| Compound | Symmetry | Case | Theory | Heat-capacity-weighted anharmonic phonon linewidth as a percentage of frequency |
|---|---|---|---|---|
| Mn4P6N12Se | I-43m | calculated at 300 K | ML-r2SCAN meta-GGA | 0.77 |
| ZnCdS2 (zinc cadmium sulfide) | Pmn21 | calculated at 300 K | ML-r2SCAN+rVV10 | 1.32 |